Rough figures, taken from calculations and perturbed at random.

For migration of the Ni$_{\mathrm{Ti}}$–Va$_{\mathrm{Ti}}$ pair in hcp titanium, approximate DFT-r2SCAN gives the diffusion activation energy Q as about 3.4 eV.
Our approximate r2SCAN+rVV10 with HSE06 band edges estimate of the valence-band edge of the film above that of the substrate for the hexagonal GaN (11$\bar{2}$0)/rhombohedral LaAlO$_{3}$ (01$\bar{1}$2) heterointerface is 0.46 eV.
Approximate PBE0 predicts the (7−/5−) defect level above the top of the valence band for La on Zr's site next to W on Hf's site in HfZrO4 (Pc, an ordered alloy) (remark: some electrons of La_Zr–W_Hf(-5) may be the host's own; La_Zr–W_Hf(-5) may not be converged; La_Zr–W_Hf(-7) may not be converged; some electrons of La_Zr–W_Hf(-7) may be the host's own; the host may rearrange around La_Zr–W_Hf(-7)) to be about 6.2 eV.
Density functional theory with approximate DFT-r2SCAN puts the segregation energy from bulk GaAs for Cu as an interstitial at the interface of Al0.5Ga0.5As on GaAs(001) (1.56×10¹⁴ per cm²) at about -0.26 eV.
The approximate DFT-r2SCAN data give the (3−/−) defect level above the top of the valence band for Mg$_{\mathrm{Hf}}$–N$_{\mathrm{O}}$ in HfZrO$_{4}$ (HZO) (Pc, an ordered alloy) as about 2.3 eV.
For the migration barrier in all three dimensions for palladium interstitial migration in bixbyite yttria (q = +2, unpaired electrons: 2) (remark: If the spin changes on the way, to 0 unpaired electrons, the barrier in r2SCAN could be as low as 1.27 eV; If the spin changes on the way, to 0 unpaired electrons, the barrier in HSE06 could be as low as 1.28 eV), the approximate DFT-r2SCAN value is 1.65 eV.
For N migration by the interstitial mechanism in InP (F-43m, zinc-blende, charge +1, unpaired electrons: 2) (remark: If the spin changes on the way, to 0 unpaired electrons, the barrier in r2SCAN could be as low as 1.08 eV; If the spin changes on the way, to 0 unpaired electrons, the barrier in HSE06 could be as low as 1.18 eV), approximate DFT-r2SCAN gives the migration barrier in all three dimensions as about 1.96 eV.
The approximate DFT-r2SCAN number for the highest solute-jump saddle-point energy E$_{sp}$ of migration of the Zr$_{\mathrm{Ga}}$–Va$_{\mathrm{Ga}}$ pair in zinc-blende gallium arsenide (q = -2) is about 0.5 eV.
In the case of the Si$_{0.5}$Ge$_{0.5}$/Si(111) heterojunction with Ga on an interfacial Ge or Si site (1.95×10¹⁴ per cm²) (remark: the alloy is an ordered stand-in), the substitutional impurity energy in the bulk of the silicon, referenced to the principal interfacial site from approximate DFT-r2SCAN is 0.25 eV.
The table lists the approximate DFT-HSE06 segregation energy from bulk GaAs for Bi substituting for As at the Al$_{0.5}$Ga$_{0.5}$As/GaAs(001) heterointerface (1.56×10¹⁴ per cm²) as 0.13 eV.
Entry for Si$_{\mathrm{Zr}}$–H$_{\mathrm{i}}$ in monoclinic zirconium dioxide (P2$_{1}$/c) (remark: some electrons of Si_Zr(-2) may be the host's own): approximate DFT-HSE06 association energy (Fermi energy at the conduction band edge, isolated defects minus complex) = about 0.7 eV.
The entry for substitutional Se at the Ge site with 4 Ti and 2 Ge neighbours (site 12) on the amorphous side of the a-Ti$_{0.50}$(Si,Ge)0.50/Si$_{0.5}$Ge$_{0.5}$ interface (wide sample 7) records the approximate r2SCAN (Ansatz, on VASP's structure, force limit: 0.01) impurity segregation energy from the bulk as about -2.36 eV.
